formula & space group & case & method & remark & result \\
\hline
Sc₂Ge₃Br & Cmcm, No. 63 & - & ML-r2SCAN+rVV10 & - & interband ε2 (2 eV) 17.0 \\
La₈V₇PuO₃₂ & P1, No. 1 & - & ML-GGA-PBEsol & - & lead of parallel spins over the best other order 0 meV per magnetic atom \\
Au₅GaSi & Imma, No. 74 & - & ML-r²SCAN & - & absorption of a small sphere in water (400 to 700 nm) 16.2 μm²/μm³ \\
MgCuHgTe₃ & Cmm2, No. 35 & - & ML-r2SCAN+rVV10 & - & isochoric specific heat at 298 K 0.215 J/(g K) \\
Y₃MgNi₂Ru₃ & I4mm, No. 107 & - & ML-r²SCAN & - & magnetisation 0.057 T \\
Ba2Rh5B4 & Fmmm & - & ML-r²SCAN & - & bulk over shear modulus 1.91 \\
Sr₂Fe₂MoP₄Rh & I4̄m2, No. 119 & - & ML-r²SCAN & - & reflectance (650 nm) 46.7 % \\
AmIn(AsO4)2 & I-4m2 & - & ML-r²SCAN & - & hole mass (in the ab plane) 18.0 m_e \\
Ca₃Pd₂Sb₂P₄ & P3̄m1, No. 164 & - & ML-r²SCAN & - & unscreened plasma energy of free electrons 2.90 eV \\
ErZr₂CuGe₃ & P6̄2m, No. 189 & - & ML-r²SCAN & - & Poisson ratio 0.242 \\
Fr₅ReO₆ & C2/m, No. 12 & - & ML-r²SCAN & - & electron density of states mass 1.07 m_e \\
Ir₂S₃ & Pbcn, No. 60 & F incorporated on the S sublattice (F_S), under the most favorable growth conditions for the defect & ML-r2SCAN with HSE06 band edges & further charges may be stable & formation energy with Fermi level at valence band top (charge 0) 1.88 eV \\
Cd₄BeSe₅ & I4̄, No. 82 & - & ML-HSE & - & estimated least direct gap 1.96 eV \\
PtSiO4 & I41md & at 300 K & ML-r²SCAN & - & tunnelling percent of conductivity 0.8 \\
GaPd₄Pt₄ & I4/mmm, No. 139 & - & ML-r²SCAN & - & resistivity times mean free path along best axis 6.77 ×10⁻¹⁶ Ω m² \\
La₃Co₇Cu₂ & R3̄m, No. 166 & - & ML-r²SCAN & - & log moment slope with log volume 1.28 \\